| crystal | space group | case | theory | result |
|---|---|---|---|---|
| ordered Mg0.5Zn0.5S | P-4m2 | - | ML-r²SCAN+rVV10 | mean lattice thermal conductivity with one isotope of each element at 300 K by the Boltzmann equation in r2SCAN 18.8 W/(m K) |
| AlSb | P42/mnm | absolute temperature 300 K | ML-r²SCAN | isotopically pure lattice thermal conductivity 18.4 W/(m K) |
| CeCuMgS3 | P21/m | at 300 K | ML-r²SCAN+rVV10 | isotopically pure lattice thermal conductivity 2.41 W/(m K) |
| Tl2K2P2S6 | C2/m | absolute temperature 300 K | ML-r²SCAN | isotopically pure lattice thermal conductivity 0.43 W/(m K) |
| MnMo2BaO9 | P21 | absolute temperature 300 K | ML-r²SCAN | isotopically pure lattice thermal conductivity 1.53 W/(m K) |
| FeTaSb | F-43m | - | ML-r²SCAN | mean lattice thermal conductivity with one isotope of each element at 300 K by the Boltzmann equation in r2SCAN 30.8 W/(m K) |
| CdBiFrCl6 | P21 | temperature: 300 | ML-r²SCAN+rVV10 | mean lattice thermal conductivity with one isotope of each element at 300 K by the Boltzmann equation in r2SCAN 0.39 W/(m K) |
| ZrInAgS4 | Imma | temperature: 300 | ML-r²SCAN | mean lattice thermal conductivity with one isotope of each element at 300 K by the Boltzmann equation in r2SCAN 1.45 W/(m K) |
| In3AuS3 | Pnnm | temperature: 300 | ML-r²SCAN | mean lattice thermal conductivity with one isotope of each element at 300 K by the Boltzmann equation in r2SCAN 1.82 W/(m K) |
| BiNa2SbS4 | P21/m | - | ML-r²SCAN | mean lattice thermal conductivity with one isotope of each element at 300 K by the Boltzmann equation in r2SCAN 1.21 W/(m K) |
| ordered NaGa0.5Al0.5Se2 | I-4 | absolute temperature 300 K | ML-r²SCAN | isotopically pure lattice thermal conductivity 1.04 W/(m K) |
| KP4O6Cl | P6/mmm | absolute temperature 300 K | ML-r²SCAN+rVV10 | isotopically pure lattice thermal conductivity 3.6 W/(m K) |
| Hf3TeSe5 | P31m | temperature: 300 | ML-r²SCAN | mean lattice thermal conductivity with one isotope of each element at 300 K by the Boltzmann equation in r2SCAN 5.1 W/(m K) |
| Be6SiC4 | R3m | temperature: 300 | ML-r²SCAN+rVV10 | mean lattice thermal conductivity with one isotope of each element at 300 K by the Boltzmann equation in r2SCAN 37 W/(m K) |
| In2Si5O10 | P21/c | - | ML-r²SCAN+rVV10 | mean lattice thermal conductivity with one isotope of each element at 300 K by the Boltzmann equation in r2SCAN 1.86 W/(m K) |
| AgRhCs2H6 | P-3m1 | - | ML-r²SCAN+rVV10 | mean lattice thermal conductivity with one isotope of each element at 300 K by the Boltzmann equation in r2SCAN 2.00 W/(m K) |
| Al9O14 | C2/m | absolute temperature 300 K | ML-r²SCAN | isotopically pure lattice thermal conductivity 16.4 W/(m K) |
| MgSb2O6 | C2/m | absolute temperature 300 K | ML-r²SCAN+U | isotopically pure lattice thermal conductivity 13.8 W/(m K) |
| AgBa2F8 | Immm | absolute temperature 300 K | ML-r²SCAN | isotopically pure lattice thermal conductivity 1.27 W/(m K) |
| CrZnSr2O6 | Fm-3m | absolute temperature 300 K | ML-r²SCAN | isotopically pure lattice thermal conductivity 3.20 W/(m K) |
| Ba2Sr2P2O | I4/mmm | absolute temperature 300 K | ML-r²SCAN | isotopically pure lattice thermal conductivity 1.69 W/(m K) |
| Al2MgN2 | P63/mmc | absolute temperature 300 K | ML-r²SCAN | isotopically pure lattice thermal conductivity 37 W/(m K) |
| LiK2Sb3O7 | Immm | absolute temperature 300 K | ML-r²SCAN | isotopically pure lattice thermal conductivity 1.78 W/(m K) |
| SnCa3N3 | R-3 | absolute temperature 300 K | ML-r²SCAN | isotopically pure lattice thermal conductivity 4.4 W/(m K) |